Machine-learning estimates, not calculations

| Crystal | Method | Remark | Result |
|---|---|---|---|
| rhombohedral B (11-20) with a cubic Ge (110) overlayer | surrogate r2SCAN+rVV10 | - | work of interfacial separation 2.29 J m⁻² |
| rhombohedral ZnPdF6 (0001) with a monoclinic As2Te3 (001) overlayer | surrogate r2SCAN+rVV10 | - | work of interfacial separation 0.8 J m⁻² |
| Pm-3m YbHg(110) on Fd-3m ZrMo2(110) | surrogate r2SCAN+rVV10 | - | work of interfacial separation 2.84 J m⁻² |
| B2 LiTl (100) with a hexagonal TaB2 (10-12) overlayer | surrogate r2SCAN+rVV10 | - | work of interfacial separation 2.29 J m⁻² |
| marcasite-type OsSb2 (110) with a face-centered cubic Ac (110) overlayer | surrogate r2SCAN+rVV10 | this method failed a lab check: work of separation | work of interfacial separation 2.6 J m⁻² |
| P4/mmm TaRu(110) on Pm-3m LaSn3(111) | surrogate r2SCAN+rVV10 | - | work of interfacial separation 2.93 J m⁻² |
| Fm-3m Pb(100) on Fm-3m KF(100) | surrogate r2SCAN+rVV10 | this method failed a lab check: work of separation | work of interfacial separation 0.21 J m⁻² |
| trigonal Ti6O (0001) with a CaF2-type NiSi2 (111) overlayer | surrogate r2SCAN+rVV10 | - | work of interfacial separation 3.92 J m⁻² |
| TiAl3-type NbGa3 (101) with a hexagonal MgB2 (10-10) overlayer | surrogate r2SCAN+rVV10 | - | work of interfacial separation 3.42 J m⁻² |
| yellow TlI (001) with a cubic MgSe2 (110) overlayer | surrogate r2SCAN+rVV10 | - | work of interfacial separation 0.72 J m⁻² |
| Fe (110)/NiGe (111) (MnP structure) stack | surrogate r2SCAN+rVV10 | this method has passed no lab check, and failed one on pairs that react | work of separation (WoS) 3.42 J m⁻² |